CaAgIn2Ge [I4mm] was studied in ML-DFT-r2SCAN, where its shear modulus μ equals 25.1 GPa. Within ML-r²SCAN+rVV10, the (114) surface of ZrPdAg2 [I4/mmm] is found to have a WF of 4.31 eV. RuBrI3 [C2/m] was studied in ML-r²SCAN+rVV10, where its estimated energy gap equals 0.39 eV. glassy Ti66Ni26La8 was studied in ML-DFT-r2SCAN (remark: a learned potential made the glass), where its formation energy equals -0.08 eV/atom. Zn migration by the interstitial mechanism in ZnSe [F-43m] (charge: 2, path: the easiest) was studied in ML-HSE06 on a learned potential's paths, where its E_mig equals 0.58 eV. CuAl2 (211)/La2TiO5 (001), coincidence cell 2 was studied in ML-r²SCAN+rVV10 with HSE06 band edges (remark: this method failed a lab check), where its ΦBn equals 0.78 eV. Interstitial Se in CuAlSeS [Pmm2] was studied in ML-r²SCAN with HSE06 band edges (remark: further charges may be stable), where its (-/0) acceptor level above the valence band equals 1.41 eV. Within ML-DFT-r2SCAN, Be6Si5O12 [I-43m] is found to have a static εr of 6.27. Ba4Cr5Sb3RuO24 [P21/c] was studied in ML-r²SCAN+U, where its formation energy equals -2.26 eV/atom. RhGa on AlN(0001) was studied in ML-r²SCAN with HSE06 band edges (remark: this method failed a lab check), where its ΦBn equals 2.49 eV. an amorphous Ti0.8La0.2O1.9/InAlAs2 gate stack was studied in ML-r²SCAN with hybrid band edges (remark: a learned potential made the glass; this method failed a lab check), where its electron injection barrier equals 0.66 eV. Within ML-r²SCAN+D3, Ga10Ge6As35S49 glass (remark: a learned potential made the glass) is found to have an estimated band gap excluding tail states of 1.76 eV. Within ML-r²SCAN+rVV10 with HSE06 band edges, an Al substitutional on Sn in LiSnGaTe3 [Cm] (remark: further charges may be stable) is found to have a (0/+) donor level above the valence band of 0.44 eV. A Mg substitutional on Bi in Bi6SeO12 [R-3] was studied in ML-r²SCAN with HSE06 band edges (remark: further charges may be stable), where its (-/0) acceptor level above the valence band equals 0.86 eV. Cs6CaGd2Po7 [P21] was studied in ML-r²SCAN+rVV10, where its CBM effective mass equals 4.2 m₀. Within ML-r²SCAN+rVV10, Cu3Mg(OH)6Br2 [P-3m1] (300 K) is found to have an isotopically pure lattice thermal conductivity of 5.3 W/(m·K). Within an ML model of a dielectric-dependent hybrid + SOC, a La0.5Bi0.5Al0.25Sc0.75O3/K0.5Na0.5TaO3 heterostructure, strained to La0.5Bi0.5Al0.75Sc0.25O3 (001) (remark: this method failed a lab check) is found to have a conduction band discontinuity ΔEc (positive if higher in the second layer) of -0.83 eV. Within ML-DFT-r2SCAN, the (001) PbBiF7 surface [P2_1] is found to have a γ_surf of 0.29 J m⁻². C4H9CdCl3N2O [P2_1/c] was studied in ML-r²SCAN+rVV10, where its effective mass of a hole (m*h) equals 3.9 m₀. Within ML-r²SCAN+rVV10 with HSE06 band edges, CaGeN2 (100) on a Cd2GeAs4 (001) substrate is found to have a valence band discontinuity ΔEv (positive if higher in the film) of -1.33 eV. amorphous Ga53C47 oxide was studied in ML-r²SCAN+rVV10 (remark: a learned potential made the glass), where its density (d) equals 3.87 g/cm³. the Ce (001)/CaMoO4 (112) interface was studied in ML-r²SCAN+rVV10 with HSE06 band edges, where its ΦBn equals 0.45 eV. SrReH9 [P63/mmc] was studied in ML-DFT-r2SCAN, where its effective mass of a hole (m*h) equals 1.05 m₀. amorphous Se66Al20In14 oxide was studied in ML-r²SCAN+rVV10 (remark: a learned potential made the glass), where its formation energy equals -1.56 eV/atom.